At the ML-HSE06 level, the (111) ZrHf2Mg3N6 surface (C2/m) (from the bulk band edges) shows an ionization potential of 4.70 eV.

According to ML-r2SCAN+rVV10, the (110) Mg5As4 surface (Cmce) (from the bulk band edges) has an ionization potential of 4.33 eV.

At the ML-r²SCAN level, the (100) surface of BeO (Fm-3m) (from the bulk band edges) shows an ionization potential of 6.86 eV.

According to ML-r2SCAN+rVV10, the (110) Sr2SiS4 surface (Ama2) (from the bulk band edges) has an ionization potential of 6.56 eV.

According to ML-HSE06, the (102) AlInFe2S4 surface (I-42m) (from the bulk band edges) has an ionization potential of 5.90 eV.

At the ML-HSE06 level, the (11-20) surface of Sr4MnO6 (R-3c) (from the bulk band edges) shows an ionization potential of 4.54 eV.

At the ML-HSE06 level, the (110) surface of Ca11AlSb9 (Iba2) (from the bulk band edges) shows an ionization potential of 4.10 eV.

According to ML-r2SCAN+U, the (01-1) surface of In7GeV8O28 (P1) (from the bulk band edges) has an ionization potential of 5.45 eV.

At the ML-r²SCAN level, the (12-1) C6H4CaN2O5 surface (P2_1/c) (from the bulk band edges) shows an ionization potential of 6.56 eV.

According to ML-r²SCAN, the (010) PtAgSbS3 surface (P2_12_12_1) (from the bulk band edges) has an ionization potential of 5.73 eV.

At the ML-r²SCAN level, the (112) CaZrSb2O8 surface (I-4m2) (from the bulk band edges) shows an ionization potential of 7.38 eV.

At the ML-r2SCAN+rVV10 level, the (112) surface of Cu16GaB15S32 (P-4) (from the bulk band edges) shows an ionization potential of 5.46 eV.